# Properties predicted by machine learning for known or invented materials (not calculations)

ML-RPBE run on (110) Pd₃Se surface in No. 63 finished: adsorption energy of atomic hydrogen at the GGA-RPBE level = -0.12 eV
ML-RPBE run on (011) Sc₃Zr₂Ag₃ surface in No. 71 finished: RPBE Ead(CO) = -2.64 eV